Estimates, from a fitted model

Cr<sub>1.1979</sub>Sb<sub>0.0121</sub>Te<sub>2</sub> has an ML-estimated Debye temperature θ_D of 255 K at room temperature.
Ba1 Ni2 Pr2 S15 Y6 has an ML-estimated Debye temperature θ_D of 318 K at room temperature.
Ca9 Ge1 P12 Sb1 Sr9 has an ML-estimated Debye temperature θ_D of 315 K at room temperature.
Al1 Ga2 Sb3 has an ML-estimated Debye temperature θ_D of 295 K at room temperature.
Ni2 P2 Pr1 has an ML-estimated Debye temperature θ_D of 414 K at room temperature.
Ga<sub>0.04</sub>Al<sub>0.97</sub>Co<sub>0.495</sub>Ni<sub>0.495</sub> has an ML-estimated Debye temperature θ_D of 536 K at room temperature.